Estimated by a model fitted to DFT

crystal, method, remark, work of separation [J/m²]
R-3m SrZrN2(10-14) on P21/c NdCuS2(001), ML-estimated r2SCAN+rVV10, -, 0.94
Fm-3m ThSe(100)/P42/mnm MgF2(100) interface, ML-estimated r2SCAN+rVV10, this method failed a lab check: work of separation, 0.56
Pm-3m TbZn(100) on Fm-3m ScS(100), ML-estimated r2SCAN+rVV10, -, 2.13
R-3m Ba3As2O8(0001)/R-3m Sb2Te3(0001) interface, ML-estimated r2SCAN+rVV10, -, 0.25
R-3m MgAl2Se4(0001)/F-43m GaP(111)B interface, ML-estimated r2SCAN+rVV10, -, 0.31
I4/mmm MoSi2(101)/P4/mmm CoPt(100) interface, ML-estimated r2SCAN+rVV10, -, 4.31
Pnma Nb2C(100)/P6/mmm LaCu2(10-11) interface, ML-estimated r2SCAN+rVV10, -, 2.92
Fm-3m Rh(111)/P-3m1 Pr2O2S(01-11) interface, ML-estimated r2SCAN+rVV10, this method failed a lab check: work of separation, 1.77